formula & symmetry & method & result \\
\hline
AgAsTeO6 & P-31c & ML-HSE06 & electronic permittivity 3.69 \\
C18H16FSrO2 & P2_1 & ML-r2SCAN+rVV10 & energy of formation -0.29 eV per atom \\